Machine-learning estimates (not first-principles results):

ML-r2SCAN predicts that Pt3Hf on an a-SiO2 substrate (remark: a learned potential made the glass; this method failed a lab check) has an effective work function of 4.59 eV.

ML-r2SCAN gives AlZr on amorphous Al2O3 with 4.5 O/nm² between them (remark: a learned potential made the glass; this method failed a lab check) an effective work function of 3.69 eV.